ML estimates (not first-principles results):

| formula | symmetry | system | method | remark | acceptor level (0/1−) above E_v [eV] |
|---|---|---|---|---|---|
| tetragonal NbO5As | P4/n | Nb-site Mn (MnNb) | ML-r²SCAN with HSE06 band edges | further charges may be stable | 2.30 |
| monoclinic Ga2Ag2SeS3 | C2 | Se-on-Ga antisite (SeGa) | ML-r²SCAN with HSE06 band edges | further charges may be stable | 1.10 |
| triclinic RbSbH2Cl8 | P-1 | H monovacancy (VH) | ML-r²SCAN+rVV10 with HSE06 band edges | further charges may be stable | 2.26 |
| rhombohedral AlHgCl4 | R3 | Cl-site O (OCl) | ML-r²SCAN+rVV10 with HSE06 band edges | further charges may be stable | 1.70 |
| tetragonal Bi2Sr4Te | I-42d | Sr monovacancy (VSr) | ML-r²SCAN with HSE06 band edges | further charges may be stable | 0.05 |
| B6O | R-3m | F on O's site | ML-r²SCAN with HSE06 band edges | further charges may be stable | 2.71 |
| orthorhombic TaLi3Se2S2 | Cmm2 | S monovacancy (VS) | ML-HSE06 | further charges may be stable | 3.66 |
| orthorhombic SnCdZn3Ra6F24 | F222 | F monovacancy (VF) | ML-DD-RSH-CAM | further charges may be stable | 8.15 |
| AuAsO4 | C2/c | C on As's site | ML-HSE06 | further charges may be stable | 1.52 |
| Ge2SeS3 | P-6m2 | S vacancy | ML-r²SCAN+rVV10 with HSE06 band edges | further charges may be stable | 1.35 |
| trigonal hafnium diselenide (HfSe2) | P-3m1 | Hf-site Sc (ScHf) | ML-HSE06 | further charges may be stable | 0.00 |
| trigonal SrGeTeO6 | P312 | O-site N (NO) | ML-r²SCAN with HSE06 band edges | further charges may be stable | 3.16 |